Values estimated by a neural network for materials that may not exist (not calculations):

[ML-r²SCAN] MnAg3Pd4 in I4/mmm: bulk modulus B0 = 139 GPa
[ML-r²SCAN] cesium sodium iridium oxide CsNa₆IrO₆ in R3̄m: effective mass of electrons = 18.2 m_e
[ML-r²SCAN] ScMg3Pd3 in R3m: estimated VBM–CBM gap = 0.00 eV
[ML-HSE06+SOC] InP–In₀.₂₅Al₀.₇₅As heterointerface on Al₀.₅Ga₀.₅P(110) (remark: this method failed a lab check): conduction band offset of In₀.₂₅Al₀.₇₅As with respect to InP = 0.14 eV
[ML-r²SCAN] NiPt3H2 in P-3m1: bulk modulus B0 = 217 GPa
[ML-r²SCAN] Re2InIrSi2 in P4mm: bulk modulus B0 = 220 GPa
[ML-r²SCAN] iridium indium boride Ir₂InB₂ in I4/mmm, (103) surface: E_vac − EF = 4.73 eV
[ML-r²SCAN] Sc-Zr-W-Zn compound Sc₇ZrW₄Zn₁₆ in R3̄m, (112̄6) surface: specific surface energy = 1.80 J m-2
[ML-r²SCAN] Mg₂AuO₂Cl in R3̄m, (0001) surface: VBM depth below vacuum = 6.49 eV
[ML-HSE] strontium platinum sulfide SrPt₃S₄ in Pm3̄n: estimated VBM–CBM gap = 0.12 eV
[ML-r²SCAN] RbYSSe in R3m, (10-17) surface: specific surface energy = 0.45 J m-2
[ML-r2SCAN+rVV10] R-3m Tl2O(0001) on P3121 AlAsO4(0001) (remark: this method failed a lab check): work of separation (WoS) = 0.47 J m-2
[ML-r²SCAN] largely disordered PtY/amorphous SiO₂ gate stack (remark: a learned potential made the glass): unrelaxed work of adhesion = 2.79 J m-2
[ML-HSE] Y₅SeS₄ in Ia3̄d: estimated VBM–CBM gap = 0.00 eV
[ML-r2SCAN, quasi-harmonic to first order] cobalt tin germanide Co₆SnGe in P4/mmm: r²SCAN orientation-averaged coefficient of linear thermal expansion at 300 K = 12.8 ppm/°C
[ML-r²SCAN] Gd₂AsO₂ in Cmce, neutral V_O defect, O-rich regime: formation enthalpy = 6.22 eV
[an ML model of a learned potential] a-Ta₀.₅₂Y₀.₂₅Si₀.₂₃O₁.₀₇N₀.₇₁: specific mass = 6.09 g/cc
[ML-r²SCAN] HfBi on amorphous ZrO2 (remark: a learned potential made the glass; this method failed a lab check): metal gate effective work function = 3.68 eV
[ML-r2SCAN+rVV10 with HSE06 band edges] tetragonal Ba₂HfS₄ (001) with a tetragonal AlGaAs₂ (112) [zincblende (110)] overlayer: valence band offset of AlGaAs₂ with respect to Ba₂HfS₄ = 1.24 eV
[ML-r²SCAN] YTi/amorphous SiO₂ gate stack (remark: a learned potential made the glass; this method failed a lab check): metal gate effective work function = 3.15 eV
[ML-HSE] Na3YSi2O7 in P63, Y on Na's site (remark: further charges may be stable): (+/0) donor level above the valence band = 5.56 eV
[ML-r²SCAN] RbHf4N5 in I-4: Drude plasma frequency = 2.73 eV
[ML-r2SCAN+U, with HSE06's ε∞] Sr₂NiTeO₆ in C2/m: total (electronic + ionic) dielectric constant = 14.4
[ML-r2SCAN+rVV10] amorphous Ti76Sn24 oxide (remark: a learned potential made the glass): per-atom formation energy = -2.95 eV/atom
[ML-r²SCAN] tantalum manganese beryllium silicide Ta₃Mn₂Be₃Si in P1̄: room-temperature resistivity = 75 μΩ cm
[ML-r2SCAN+U] Sr3BCrO6 in R-3c, Cr and B on each other's sites, charge: 0: ΔE for site exchange of a nearby atom pair = 2.67 eV
[ML-r²SCAN] strontium indium nitride SrInN in Pmma, neutral V_N defect, N-rich regime: formation enthalpy = 0.50 eV
[ML-r²SCAN] Zr₃Si₂SnS₁₀O₄ in P1̄: electronic contribution to the dielectric constant from r2SCAN = 5.54
[ML-r2SCAN+rVV10] barium calcium lanthanum oxide Ba₆Ca₂LaO₉ in P3̄1m: modulus of rigidity = 44.1 GPa
[ML-r2SCAN+rVV10] BL CrPSe₃ (remark: this method failed a lab check): reversible work of separation per unit interface area = 0.287 J m-2
[an ML model of a dielectric-dependent hybrid+SOC] Ca₀.₅Pb₀.₅HfO₃–Ba₀.₅Pb₀.₅HfO₃ heterointerface on Ca₀.₅Pb₀.₅HfO₃(001) (remark: this method failed a lab check): conduction band offset of Ba₀.₅Pb₀.₅HfO₃ with respect to Ca₀.₅Pb₀.₅HfO₃ = -0.81 eV
[an ML model of a dielectric-dependent hybrid+SOC] SrSnO₃–K₀.₅Na₀.₅SbO₃ heterointerface on LSAT(001) (remark: this method failed a lab check): conduction band offset of K₀.₅Na₀.₅SbO₃ with respect to SrSnO₃ = -2.26 eV